| compound | functional | remark | result |
|---|---|---|---|
| amorphous zirconium lanthanum oxide (Zr$_{0.78}$La$_{0.22}$O$_{1.89}$) | ML-r2SCAN+rVV10 | a learned potential made the glass | formation energy -3.70 eV/atom |
| crystalline Au3Ta on amorphous ZrO2 | ML-r2SCAN meta-GGA | a learned potential made the glass; this method failed a lab check | effective work function 4.24 eV |